{"compound": "a-Pb64Ga17Sb13Se6 (at.%)", "method": "ML-r2SCAN+rVV10", "remark": "a learned potential made the glass", "mass density (ρ) [g/cm³]": 7.86}
{"compound": "ScOs3B4", "space_group": "Cmcm", "method": "ML-DFT (r2SCAN)", "enthalpy of formation [eV/atom]": -0.48}
{"compound": "rhombohedral sulfur trioxide (SO3)", "space_group": "R-3c, #167", "system": "H_i", "method": "ML-hybrid DFT (HSE06)", "remark": "further charges may be stable", "E(1+/0) - E_VBM [eV]": 3.20}
{"compound": "Fe dissolved in W at 550 K", "method": "ML-DFT (r2SCAN)", "grain boundary segregation free energy [eV]": -0.93}